Surrogate-model predictions

Compound	Method	Remark	Work of separation W_sep [J m⁻²]
tetragonal Ta3B2(110)/cubic TiN(100)	ML-r²SCAN+rVV10	-	2.65
orthorhombic Ni2Si(100)/monoclinic NbSb2(001)	ML-r²SCAN+rVV10	-	3.37
I4/mcm Ta2Si(101) on Pm-3n V3Sn(100)	ML-r²SCAN+rVV10	-	4.6
cubic Nb3Sn(100)/tetragonal BaHI(001)	ML-r²SCAN+rVV10	this method failed a lab check: work of separation	0.49
hexagonal Sr(10-10)/orthorhombic Ba2ZnBi2(010)	ML-r²SCAN+rVV10	this method failed a lab check: work of separation	0.61
cubic Cr(100)/cubic YIr2(110)	ML-r²SCAN+rVV10	-	4.21
F-43m LuNiSb(110) on C2/c Nb2O5(100)	ML-r²SCAN+rVV10	-	1.44
tetragonal TaRu(101)/tetragonal HfH2(112)	ML-r²SCAN+rVV10	-	3.08
orthorhombic SrNbO3(010)/tetragonal Pb2ZrTiO6(100) [perovskite (110)]	ML-r²SCAN+rVV10	this method failed a lab check: work of separation	1.86
tetragonal Ir3Si(110)/orthorhombic TiP2S6(100)	ML-r²SCAN+rVV10	this method failed a lab check: work of separation	1.93
Pb(001)/YPO4(100)	ML-r²SCAN+rVV10	this method failed a lab check: a work of adhesion's change between two substrates	0.38
hexagonal Cd(0001)/orthorhombic V2C(010)	ML-r²SCAN+rVV10	-	2.17
cubic Co(111)/hexagonal Be(0001)	ML-r²SCAN+rVV10	-	4.54
Pnma IrGe(011) on Fm-3m Fe3Al(100)	ML-r²SCAN+rVV10	-	3.83
Na(110)/MoSi2(101)	ML-r²SCAN+rVV10	this method has passed no lab check, and failed one on pairs that react	1.5
Cmcm LaRh(010) on Fdd2 Y3Ge5(001)	ML-r²SCAN+rVV10	-	2.01
cubic TaN(100)/tetragonal ZnP2(001)	ML-r²SCAN+rVV10	this method failed a lab check: work of separation	1.17
trigonal ZrS2(0001)/SiO2(101) [P41212]	ML-r²SCAN+rVV10	-	1.32
hexagonal YCu5(11-21)/orthorhombic KAuO2(001)	ML-r²SCAN+rVV10	this method failed a lab check: work of separation	0.34
W(100) [Pm-3n]/cubic RbHgF3(100)	ML-r²SCAN+rVV10	this method failed a lab check: work of separation	3.61
monoclinic Pd7Se2(10-1)/orthorhombic SrCO3(101)	ML-r²SCAN+rVV10	this method failed a lab check: work of separation	0.84
tetragonal Cu2ZnGeSe4(101)/tetragonal ZnGeAs2(101)	ML-r²SCAN+rVV10	-	0.9
cubic CeO2(111)/cubic BeS(110)	ML-r²SCAN+rVV10	-	1.24
cubic NdTe(100)/cubic C(110)	ML-r²SCAN+rVV10	this method failed a lab check: work of separation	2.31
tetragonal Zr2Si(001)/cubic BaNbO3(100)	ML-r²SCAN+rVV10	-	2.97
cubic Co(110)/tetragonal TiGa3(001)	ML-r²SCAN+rVV10	-	4.22
rhombohedral YOF(0001)/orthorhombic Ag3PS4(010)	ML-r²SCAN+rVV10	-	0.38
Pm-3m TaIr3(110) on P-6m2 WC(10-10)	ML-r²SCAN+rVV10	-	5.29
Fd-3m LiZn(111) on I41/a CaWO4(001)	ML-r²SCAN+rVV10	this method failed a lab check: work of separation	0.92
cubic Ti3InN(110)/tetragonal Ta3B2(100)	ML-r²SCAN+rVV10	-	4.57
cubic SrTl(100)/cubic Co2MnSi(110)	ML-r²SCAN+rVV10	-	2.11
hexagonal MnSb(10-10)/hexagonal MoC(10-10)	ML-r²SCAN+rVV10	-	2.46